Estimated by a model fitted to DFT

- wurtzite GaN, nearest-neighbor pair of a zirconium atom occupying a gallium site and barium in place of one gallium atom: ML-predicted HSE06 (remark: shallow levels aren't counted) distance of the +2/+1 level below the conduction band 2.97 eV
- BN [F-43m], single Ta atom replacing B adjacent to a vacant N site: ML-predicted HSE06 (remark: shallow levels aren't counted) depth of the +1/0 level below the CBM 2.57 eV